Q: What does ML-r2SCAN+rVV10 with HSE06 band edges give for an Al3Sc(111)/baddeleyite-type HfO2(001) stack?
A: The barrier height ΦBn is 1.3 eV.

Task: estimate the ML-r2SCAN+rVV10 with HSE06 band edges result for a TiN(001)/MgSiN2(010) stack.
Answer: barrier height ΦBn 2.5 eV